ML-r2SCAN meta-GGA predicts that Sr2YGaSe5 (C2) has an elastic constant C33 of 67 GPa.